V4Cd2Bi2O15 [P-1] / ML-r2SCAN / r2SCAN high-frequency relative permittivity 4.69
Sr7Ag(BO3)6 [P-1] / ML-HSE06 / high-frequency dielectric constant ε∞ 3.79
CaZnGe2O6 [C2/m] / ML-HSE06 / high-frequency dielectric constant ε∞ 3.24
Mn4B6O13 [I-42m] / ML-HSE06, on the structure from r2SCAN+U / high-frequency dielectric constant ε∞ 3.10
Cs4Ba3Sn3S8 [Ibam] / ML-r2SCAN and HSE06 / high-frequency dielectric constant ε∞ 4.53
lithium nickel oxide [C2/c] / ML-r2SCAN / r2SCAN high-frequency relative permittivity 7.00
La2TaNbBr2O7 [P-1] / ML-r2SCAN / r2SCAN high-frequency relative permittivity 4.60
RbUTaO6 [P212121] / ML-HSE06, on the structure from r2SCAN / high-frequency dielectric constant (HSE06) 3.59
Na2Ba6Sb2O9(PO4)2 [P-1] / ML-HSE06 / high-frequency dielectric constant ε∞ 3.05
ThHf2O6 [P21/c] / ML-r2SCAN / r2SCAN high-frequency relative permittivity 4.51
Cs2Ag2MoP4O15 [P21/m] / ML-HSE06 / high-frequency dielectric constant ε∞ 2.89
BaCdS2 [Pmn21] / ML-r2SCAN and r2SCAN+rVV10 / high-frequency dielectric constant ε∞ 5.32
Nb2SiTe4 [P21/c] / ML-HSE06 / high-frequency dielectric constant ε∞ 15.6
KSmTe2 [R-3m] / ML-r2SCAN and r2SCAN+rVV10 / high-frequency dielectric constant ε∞ 6.06
Pd2SnS12 [P-1] / ML-r2SCAN and r2SCAN+rVV10 / high-frequency dielectric constant ε∞ 7.55
Na3Lu3Ti12Zn4O34 [P-1] / ML-r2SCAN / high-frequency dielectric constant ε∞ 4.78
BiGaIrO6 [P-31c] / ML-HSE06 / high-frequency dielectric constant ε∞ 10.8
Ca3NdMn3Zn2O11 [Pbam] / ML-HSE06 / high-frequency dielectric constant ε∞ 4.52
scheelite-type lanthanum arsenate / ML-HSE06 / high-frequency dielectric constant ε∞ 3.55
Sr2RhO5 [P212121] / ML-r2SCAN / high-frequency dielectric constant ε∞ 7.53
YAG [R-3] / ML-r2SCAN / high-frequency dielectric constant ε∞ 3.55
Hf2Fe3Mo4O15 [P-1] / ML-r2SCAN+U and HSE06 / high-frequency dielectric constant ε∞ 5.89
Nb2Zn3Cr2O14 [P-3m1] / ML-r2SCAN / r2SCAN high-frequency relative permittivity 4.57
Cu4Mn3FeIn8O20 [Pm] / ML-HSE06, on the structure from r2SCAN+U / high-frequency dielectric constant (HSE06) 4.51